1. Pd3Sn/6H-SiC(000-1) Schottky junction: ML-DFT-r2SCAN areal energy density of the interface 0.99 J/m^2
2. KErP2S7 (space group P-1): ML-r2SCANh electronic dielectric constant 4.29